According to an ML model of a dielectric-dependent hybrid with spin–orbit coupling, the LaScO$_{3}$/LaGa$_{0.75}$In$_{0.25}$O$_{3}$ interface grown on GdScO$_{3}$(001) (remark: this method failed a lab check) has an electron barrier from the first layer into the second of -0.82 eV.